Surrogate-model predictions

With estimated r2SCAN+rVV10, we obtain for Sn(100) on B-ended MgB2(0001) (aluminium diboride structure) (remark: this method has passed no lab check, and failed one on pairs that react) a work of separation of 2.3 J/m². With estimated r2SCAN+rVV10, we obtain for P63/mmc PdTe(0001) on Fm-3m NaBr(100) (remark: this method failed a lab check: work of separation) a work of separation of 0.3 J/m². Calculations on Ir(111) bonded to CdF2(111) with estimated r2SCAN+rVV10 (remark: this method failed a lab check: a work of adhesion's change between two substrates) yield a work of separation of 0.8 J/m². With estimated r2SCAN+rVV10, we obtain for Aea2 Si2CN4(100) on Fm-3m Mg2Sn(110) a work of separation of 1.26 J/m². Calculations on Pm-3m ZrIr3(100) on I4/mmm Ba3In2O6(001) with estimated r2SCAN+rVV10 (remark: this method failed a lab check: work of separation) yield a work of separation of 1.89 J/m². Calculations on the Ag(100)/LaCuOS(001) interface with estimated r2SCAN+rVV10 (remark: this method failed a lab check: work of separation) yield a work of separation of 1.69 J/m². Calculations on the LaRu2(100)/SrRuO3(010) interface with estimated r2SCAN+rVV10 yield a work of separation of 4.11 J/m². Calculations on the Ta2Ni(101)/CuGaS2(101) interface with estimated r2SCAN+rVV10 (remark: this method failed a lab check: work of separation) yield a work of separation of 2.88 J/m². With estimated r2SCAN+rVV10, we obtain for the cubic SrZrO3(100)/CoCr2O4(100) interface a work of separation of 2.18 J/m². With estimated r2SCAN+rVV10, we obtain for Tl(0001) on Ta2O5(110) (B-type pentoxide structure) (remark: this method failed a lab check: a work of adhesion's change between two substrates) a work of separation of 0.67 J/m². Calculations on the Ta5Si3(110)/Mo3Te4(01-12) interface with estimated r2SCAN+rVV10 yield a work of separation of 2.26 J/m². Calculations on the Cu3TaSe4(110)/CaZrO3(100) interface with estimated r2SCAN+rVV10 yield a work of separation of 0.92 J/m². Calculations on the CdSiAs2(110)/CaMg2Sb2(0001) interface with estimated r2SCAN+rVV10 yield a work of separation of 0.66 J/m². With estimated r2SCAN+rVV10, we obtain for the Ti2AlN(10-10)/MgF2(110) interface (remark: this method failed a lab check: work of separation) a work of separation of 0.87 J/m². Calculations on Fm-3m Ir2P(111) on I4/mcm KN3(100) with estimated r2SCAN+rVV10 (remark: this method failed a lab check: work of separation) yield a work of separation of 0.88 J/m². With estimated r2SCAN+rVV10, we obtain for Ca(111) bonded to KMgF3(110) (remark: this method failed a lab check: a work of adhesion's change between two substrates) a work of separation of 0.63 J/m². With estimated r2SCAN+rVV10, we obtain for Pnma NiSi(001) on P6/mmm ThIr5(11-21) a work of separation of 4.59 J/m². Calculations on the Fe3O4(111)/WC(11-20) interface with estimated r2SCAN+rVV10 yield a work of separation of 3.58 J/m². With estimated r2SCAN+rVV10, we obtain for Y(0001) on NiSi(011) (MnP structure) (remark: this method has passed no lab check, and failed one on pairs that react) a work of separation of 3.46 J/m². Calculations on R-3 ZnSnF6(01-12) on Pnma SrCaGe(001) with estimated r2SCAN+rVV10 yield a work of separation of 1.74 J/m². With estimated r2SCAN+rVV10, we obtain for the LaMg2(111)/ZnRh2O4(111) interface (remark: this method failed a lab check: work of separation) a work of separation of 3.91 J/m². Calculations on R-3m B13C2(01-12) on Pm-3m ThRh3(111) with estimated r2SCAN+rVV10 yield a work of separation of 4.39 J/m². Calculations on Pm-3n V3Si(100) on Fm-3m K2Se(111) with estimated r2SCAN+rVV10 (remark: this method failed a lab check: work of separation) yield a work of separation of 0.94 J/m². With estimated r2SCAN+rVV10, we obtain for P-62m TaN(11-20) on Fm-3m PmPo(100) a work of separation of 1.82 J/m².